Formula  Symmetry  Theory  Optical birefringence
Sr3Mg2Cu2P4  P-3m1  ML-DFT-HSE06  0.222